Rough figures, taken from calculations and perturbed at random

crystal & symmetry & system & theory & result \\
\hline
polar orthorhombic HfO2 & Pca21 & lanthanum in place of one hafnium atom paired with a hydrogen atom at an interstitial site & approximate HSE06 & energy released by the reaction La_Hf(0) + H_i(+1) → La_Hf–H_i(+1) 0.26 eV \\
silicon & - & complex of substitutional Se on the Si site and an interstitial F atom at nearest-neighbour separation & approximate HSE06 & charge-conserving binding energy for Se_Si(+1) + F_i(-1) → Se_Si–F_i(0) 1.35 eV \\